Output of a DFT surrogate for materials that may not exist (not first-principles results)

* a-S78As22: an ML model of a learned potential mass per unit volume 2.50 g/cm^3